At the ML-r2SCAN+rVV10 with HSE06 band edges level, the Ni(111)–ML WSSe (Se side down) interface (remark: this method failed a lab check) shows an electron barrier of 1.0 eV.